Output of a DFT surrogate for possibly hypothetical materials:

crystal & space group & functional & high-frequency dielectric constant \\
\hline
Zn2SeSO8 & C2/c & ML-DFT (r2SCAN) & 3.33 \\
F$_8$SnSr$_2$ & P1, triclinic & ML-DFT (r2SCAN) & 2.22 \\
As$_2$MgSr$_2$ & Ibam, orthorhombic & ML-hybrid DFT (HSE06) & 7.38 \\
BiGa31O48 & P1 & ML-hybrid DFT (HSE06) & 3.90 \\